The following values are all machine-learning estimates of the named functional's results, rather than calculations or measurements. Some random noise has been added.

Within the ML-estimated r2SCAN approximation, the segregation energy (best interface site versus semiconductor bulk, negative values favour pile-up) for substitutional Ga at the junction of GdSi and Ge(110) (remark: an idealized interface) takes the value about -0.4 eV.
Entry for one C atom in place of a host Si atom at the buried interface of BaSi6-covered Si(001) (remark: an idealized interface): ML-estimated r2SCAN segregation energy (energy change on moving the dopant from inside the semiconductor to its most stable interface site) = about 0.0 eV.
Within the ML-estimated r2SCAN approximation, the segregation energy (minimum dopant energy over interface sites minus its energy within the semiconductor) for interstitial vanadium at the plane of contact between RhSi and Si(001) (remark: an idealized interface) takes the value -2.0 eV.
The ML-estimated r2SCAN best-site segregation energy (interface minus semiconductor interior) for Y on Ge(001) with Mg occupying one Ge site at the interface (remark: an idealized interface) is -1.98 eV.
Density functional theory with ML-estimated r2SCAN puts the segregation energy per atom (most stable interface position minus a position inside the semiconductor) for As on a host lattice site at the interface that Ge(110) forms with Be (remark: an idealized interface) at -0.2 eV.
We report the ML-estimated r2SCAN interface segregation energy for the Cu interstitial at the interface of Gd5Si3 on Si(111) (remark: an idealized interface) as -1.4 eV.
Density functional theory with ML-estimated r2SCAN puts the best-site segregation energy for Pd on Ge(001) with substitutional Be on the Ge site at the interface (remark: an idealized interface) at -1.25 eV.
